{"formula": "Pt6Co5Pd", "sg": "Cmmm", "xc": "ML-DFT-r2SCAN", "bulk modulus B0 [GPa]": 226}
{"formula": "SmSc2InSe6", "sg": "No. 156", "xc": "ML-r²SCAN+rVV10", "bulk modulus B0 [GPa]": 40}